Estimates, from a fitted model

Columns: ML-estimated dielectric constant; ML-estimated bulk modulus B [GPa]
YYbO₃ (Pnma, no. 62) = 20.8 160
WCdCa₂O₆ = 22.0 140
Al₄BaO₇ = 10.3 110
In₂TeO₆ (P4₂/mnm, no. 136) = 12.0 180
LaTi₀.₉₆Zr₀.₀₄O₃ = 19.7 150
Na₀.₉₇Ag₁.₀₃MoO₄ = 8.1 60
InO (R3m, no. 160) = 10.1 90
Sr₀.₉₉₅₅Pr₀.₀₀₃Ti₀.₆₇Zr₀.₃₃O₃ = 155 160
WFeS₄ = 15.8 47
Ir0.6566Yb0.0134Se2 = 15.5 100
V₀.₀₂Ti₀.₂₃Zr₀.₂₅Hf₀.₂₅Sn₀.₂₅O₂ = 28.4 180
TaB₄BrO₈ = 6.9 55
Bi₃PrCa₄O₁₀ = 23.0 68
BrCr = 8.3 25
Ba₃BTa₃O₁₂ = 28.2 130
Na₃LaTa₂O₈ = 23.4 90